Learned estimates of DFT results for known or invented materials (not first-principles results)

MgZnO2 (R-3m) (300 K) was studied in ML-DFT-r2SCAN, where its phonon thermal conductivity of the isotopically pure crystal equals 11.6 W m⁻¹ K⁻¹.
PdO (P4_2/m) was studied in ML-DFT-HSE06, where its predicted energy band gap equals 1.04 eV.
O on F's site in Ac3SiN4F (I4/mcm) was studied in ML-DFT-HSE06 (remark: further charges may be stable), where its acceptor ionization energy (0/1−) equals 0.11 eV.
Tm10S19 (P4_2/n) was studied in ML-DFT-r2SCAN, where its me* equals 0.37 m_0.
Sr4CdFe2O6S2 (P-1) was studied in ML-DFT-r2SCAN, where its formation energy from the elements equals -2.25 eV/atom.
Cd2Si2SbN3 (C2) was studied in ML-GW (G0W0 from r2SCAN), where its predicted energy band gap equals 1.45 eV.
a SrRh12Si6(0001) slab (R-3m) was studied in ML-DFT-r2SCAN, where its work function equals 3.59 eV.
Within ML-r2SCAN+rVV10 with HSE06 band edges, the Cu2CdSiTe4(001)/LaN(100) interface is found to have a valence-band offset (film minus the substrate) of 0.08 eV.